Estimates from a network trained on simulations for materials that may not exist (not first-principles results).

InAs0.75P0.25/GaAs0.1875Sb0.8125 on GaSb(110) by ML-HSE06 with spin–orbit coupling (remark: this method failed a lab check) => VBO (InAs₀.₇₅P₀.₂₅ − GaAs₀.₁₈₇₅Sb₀.₈₁₂₅) -0.6 eV
Al₀.₃₇₅Ga₀.₆₂₅Sb–In₀.₈₁₂₅Ga₀.₁₈₇₅As₀.₈₁₂₅P₀.₁₈₇₅ heterointerface, strained to InAs (001) by ML-HSE06 with spin–orbit coupling (remark: this method failed a lab check) => VBO (Al₀.₃₇₅Ga₀.₆₂₅Sb − In₀.₈₁₂₅Ga₀.₁₈₇₅As₀.₈₁₂₅P₀.₁₈₇₅) 0.4 eV
InP–CdS₀.₆₂₅Te₀.₃₇₅ heterointerface, strained to InP (001) by ML-HSE06 with spin–orbit coupling (remark: this method failed a lab check) => VBO (InP − CdS₀.₆₂₅Te₀.₃₇₅) -0.1 eV
Zn0.3125Cd0.6875Se/In0.6875Al0.3125As on Zn0.375Cd0.625Se(001) by ML-HSE06 with spin–orbit coupling (remark: this method failed a lab check) => VBO (Zn₀.₃₁₂₅Cd₀.₆₈₇₅Se − In₀.₆₈₇₅Al₀.₃₁₂₅As) -0.7 eV
In₀.₉₃₇₅Al₀.₀₆₂₅As₀.₈₇₅Sb₀.₁₂₅–AlAs₀.₅Sb₀.₅ heterointerface, strained to GaSb (110) by ML-HSE06 with spin–orbit coupling (remark: this method failed a lab check) => VBO (In₀.₉₃₇₅Al₀.₀₆₂₅As₀.₈₇₅Sb₀.₁₂₅ − AlAs₀.₅Sb₀.₅) 0.1 eV
Mg₀.₁₂₅Zn₀.₈₇₅O–In₀.₃₇₅Al₀.₆₂₅N heterointerface, strained to InN (0001) by ML-HSE06 with spin–orbit coupling (remark: this method failed a lab check) => VBO (Mg₀.₁₂₅Zn₀.₈₇₅O − In₀.₃₇₅Al₀.₆₂₅N) 0.0 eV
In0.125Ga0.875Sb/Al0.5Ga0.5As0.75Sb0.25 on ZnSe0.9375Te0.0625(001) by ML-HSE06 with spin–orbit coupling (remark: this method failed a lab check) => VBO (In₀.₁₂₅Ga₀.₈₇₅Sb − Al₀.₅Ga₀.₅As₀.₇₅Sb₀.₂₅) 1.1 eV
In₀.₆₂₅Ga₀.₃₇₅As–Hg₀.₃₁₂₅Cd₀.₅Mg₀.₁₈₇₅S₀.₈₇₅Se₀.₁₂₅ heterointerface, strained to In₀.₁₂₅Al₀.₈₇₅Sb (001) by ML-HSE06 with spin–orbit coupling (remark: this method failed a lab check) => VBO (In₀.₆₂₅Ga₀.₃₇₅As − Hg₀.₃₁₂₅Cd₀.₅Mg₀.₁₈₇₅S₀.₈₇₅Se₀.₁₂₅) 1.0 eV